Formula; Functional; Remark; Result
amorphous Ga–Ge (80 at.% Ga and 20 at.% Ge); ML-r2SCAN+D3; a learned potential made the glass; predicted band gap excluding tail states 1.7 eV
amorphous SiTiOxNy (Si:Ti = 84:16, O:N = 81:19); ML-HSE06 hybrid DFT; a learned potential made the glass; predicted band gap (tail states included) 3.3 eV
amorphous Sb16Te84; ML-r2SCAN+D3; a learned potential made the glass; predicted band gap excluding tail states 0.9 eV
amorphous Mg33Ta25Y24Si18 oxide; ML-HSE06 hybrid DFT; a learned potential made the glass; predicted band gap (tail states included) 5.2 eV
amorphous Al67Si19Ta14 oxide; ML-HSE06 hybrid DFT; a learned potential made the glass; predicted band gap (tail states included) 5.2 eV
amorphous ScSiYOxNy (Sc:Si:Y = 51:34:15, O:N = 75:25); ML-HSE06 hybrid DFT; a learned potential made the glass; predicted band gap (tail states included) 4.2 eV
amorphous Ge0.05Te0.11S0.84; ML-r2SCAN+D3; a learned potential made the glass; predicted band gap excluding tail states 2.0 eV
amorphous Ge0.43As0.22S0.35; ML-HSE06 hybrid DFT; a learned potential made the glass; predicted band gap excluding tail states 1.8 eV